yeah R-3m P16S3 has an ML-estimated lattice constant c of 1.639 nm